Estimates from a network trained on simulations for real and hypothetical materials (not simulated directly):

When the β-Al$_{0.5}$Ga$_{1.5}$O$_3$–β-Al$_{0.25}$In$_{0.25}$Ga$_{1.5}$O$_3$ heterointerface, (010) orientation, at the in-plane lattice constant of β-Al$_{0.5}$In$_{0.25}$Ga$_{1.25}$O$_3$ is calculated with an ML model of a dielectric-dependent hybrid with spin–orbit coupling (remark: this method failed a lab check), the electron barrier from the first layer into the second is -0.5 eV.
When the LaAl$_{0.75}$Sc$_{0.25}$O$_3$–AgTa$_{0.5}$Sb$_{0.5}$O$_3$ heterointerface, (001) orientation, at the in-plane lattice constant of AgNbO$_3$ is calculated with an ML model of a dielectric-dependent hybrid with spin–orbit coupling (remark: this method failed a lab check), the electron barrier from the first layer into the second is -1.9 eV.
We ran an ML model of a dielectric-dependent hybrid with spin–orbit coupling on the silver niobate–strontium titanate heterointerface, (001) orientation, at the in-plane lattice constant of BaTiO$_3$ (remark: this method failed a lab check) and found that its electron barrier from the first layer into the second is 0.6 eV.
When the LaAl$_{0.75}$Sc$_{0.25}$O$_3$–lead titanate heterointerface, (001) orientation, at the in-plane lattice constant of SrTiO$_3$ is calculated with an ML model of a dielectric-dependent hybrid with spin–orbit coupling (remark: this method failed a lab check), the electron barrier from the first layer into the second is -2.6 eV.
We ran an ML model of a dielectric-dependent hybrid with spin–orbit coupling on the β-Al$_{0.75}$In$_{0.25}$GaO$_3$–β-In$_{0.5}$Ga$_{1.5}$O$_3$ heterointerface, (010) orientation, at the in-plane lattice constant of β-In$_{0.25}$Ga$_{1.75}$O$_3$ (remark: this method failed a lab check) and found that its electron barrier from the first layer into the second is -0.9 eV.
We ran an ML model of a dielectric-dependent hybrid with spin–orbit coupling on the CaSn$_{0.75}$Ti$_{0.25}$O$_3$–LaGa$_{0.75}$Sc$_{0.25}$O$_3$ heterointerface, (001) orientation, at the in-plane lattice constant of SrTiO$_3$ (remark: this method failed a lab check) and found that its electron barrier from the first layer into the second is 1.5 eV.
We ran an ML model of a dielectric-dependent hybrid with spin–orbit coupling on the PbHf$_{0.25}$Sn$_{0.75}$O$_3$–calcium stannate heterointerface, (001) orientation, at the in-plane lattice constant of LaGa$_{0.5}$Sc$_{0.5}$O$_3$ (remark: this method failed a lab check) and found that its electron barrier from the first layer into the second is 0.2 eV.
When the Sr$_{0.5}$Ca$_{0.5}$TiO$_3$–lanthanum gallate heterointerface, (001) orientation, at the in-plane lattice constant of NaNbO$_3$ is calculated with an ML model of a dielectric-dependent hybrid with spin–orbit coupling (remark: this method failed a lab check), the electron barrier from the first layer into the second is 1.9 eV.
When SrSnO3/Ba0.5Pb0.5SnO3 on KNbO3(001) is calculated with an ML model of a dielectric-dependent hybrid with spin–orbit coupling (remark: this method failed a lab check), the electron barrier from the first layer into the second is -0.5 eV.
We ran an ML model of a dielectric-dependent hybrid with spin–orbit coupling on PbHf0.25Sn0.75O3/LaLu0.75Y0.25O3 on BaHf0.75Sn0.25O3(001) (remark: this method failed a lab check) and found that its electron barrier from the first layer into the second is 3.0 eV.
When the strontium titanate–silver tantalate heterointerface, (001) orientation, at the in-plane lattice constant of GdScO$_3$ is calculated with an ML model of a dielectric-dependent hybrid with spin–orbit coupling (remark: this method failed a lab check), the electron barrier from the first layer into the second is 0.1 eV.
When the silver antimonate–Sr$_{0.5}$Pb$_{0.5}$Sn$_{0.75}$Ti$_{0.25}$O$_3$ heterointerface, (001) orientation, at the in-plane lattice constant of Ca$_{0.5}$Pb$_{0.5}$SnO$_3$ is calculated with an ML model of a dielectric-dependent hybrid with spin–orbit coupling (remark: this method failed a lab check), the electron barrier from the first layer into the second is 3.0 eV.
When NaTaO3/BaTiO3 on KTa0.5Nb0.5O3(001) is calculated with an ML model of a dielectric-dependent hybrid with spin–orbit coupling (remark: this method failed a lab check), the electron barrier from the first layer into the second is -0.5 eV.
We ran an ML model of a dielectric-dependent hybrid with spin–orbit coupling on the β-Al$_{0.75}$In$_{0.25}$GaO$_3$–β-Al$_{0.5}$In$_{0.5}$GaO$_3$ heterointerface, (001) orientation, at the in-plane lattice constant of β-Al$_{1.25}$In$_{0.25}$Ga$_{0.5}$O$_3$ (remark: this method failed a lab check) and found that its electron barrier from the first layer into the second is -0.5 eV.
We ran an ML model of a dielectric-dependent hybrid with spin–orbit coupling on the Na$_{0.5}$Ag$_{0.5}$NbO$_3$–CaZr$_{0.5}$Ge$_{0.5}$O$_3$ heterointerface, (001) orientation, at the in-plane lattice constant of SrTiO$_3$ (remark: this method failed a lab check) and found that its electron barrier from the first layer into the second is 2.9 eV.
When the β-In$_{0.25}$Ga$_{1.75}$O$_3$–β-Al$_{1.5}$Ga$_{0.5}$O$_3$ heterointerface, (010) orientation, at the in-plane lattice constant of β-Ga$_2$O$_3$ is calculated with an ML model of a dielectric-dependent hybrid with spin–orbit coupling (remark: this method failed a lab check), the electron barrier from the first layer into the second is 1.7 eV.
We ran an ML model of a dielectric-dependent hybrid with spin–orbit coupling on the lead hafnate–silver niobate heterointerface, (001) orientation, at the in-plane lattice constant of PbHf$_{0.5}$Ti$_{0.5}$O$_3$ (remark: this method failed a lab check) and found that its electron barrier from the first layer into the second is -1.2 eV.
We ran an ML model of a dielectric-dependent hybrid with spin–orbit coupling on PbTi0.25Ge0.75O3/La0.5Bi0.5AlO3 on LaAl0.5Ga0.5O3(001) (remark: this method failed a lab check) and found that its electron barrier from the first layer into the second is 0.8 eV.
We ran an ML model of a dielectric-dependent hybrid with spin–orbit coupling on the barium zirconate–barium titanate heterointerface, (001) orientation, at the in-plane lattice constant of BaSnO$_3$ (remark: this method failed a lab check) and found that its electron barrier from the first layer into the second is -1.6 eV.
We ran an ML model of a dielectric-dependent hybrid with spin–orbit coupling on the potassium tantalate–barium stannate heterointerface, (001) orientation, at the in-plane lattice constant of KTaO$_3$ (remark: this method failed a lab check) and found that its electron barrier from the first layer into the second is -0.4 eV.
When the LaGa$_{0.75}$Sc$_{0.25}$O$_3$–Sr$_{0.5}$Pb$_{0.5}$Hf$_{0.75}$Sn$_{0.25}$O$_3$ heterointerface, (001) orientation, at the in-plane lattice constant of BiIn$_{0.75}$Lu$_{0.25}$O$_3$ is calculated with an ML model of a dielectric-dependent hybrid with spin–orbit coupling (remark: this method failed a lab check), the electron barrier from the first layer into the second is -1.1 eV.
We ran an ML model of a dielectric-dependent hybrid with spin–orbit coupling on the PbZr$_{0.25}$Ge$_{0.75}$O$_3$–Sr$_{0.5}$Pb$_{0.5}$Hf$_{0.75}$Ti$_{0.25}$O$_3$ heterointerface, (001) orientation, at the in-plane lattice constant of LaSc$_{0.75}$In$_{0.25}$O$_3$ (remark: this method failed a lab check) and found that its electron barrier from the first layer into the second is 0.7 eV.
We ran an ML model of a dielectric-dependent hybrid with spin–orbit coupling on the β-Al$_{0.75}$In$_{0.25}$GaO$_3$–β-Al$_{0.75}$In$_{0.5}$Ga$_{0.75}$O$_3$ heterointerface, (010) orientation, at the in-plane lattice constant of β-Ga$_2$O$_3$ (remark: this method failed a lab check) and found that its electron barrier from the first layer into the second is -0.6 eV.
When the β-Al$_{1.25}$Ga$_{0.75}$O$_3$–β-Al$_{0.5}$In$_{0.25}$Ga$_{1.25}$O$_3$ heterointerface, (010) orientation, at the in-plane lattice constant of β-Ga$_2$O$_3$ is calculated with an ML model of a dielectric-dependent hybrid with spin–orbit coupling (remark: this method failed a lab check), the electron barrier from the first layer into the second is -1.1 eV.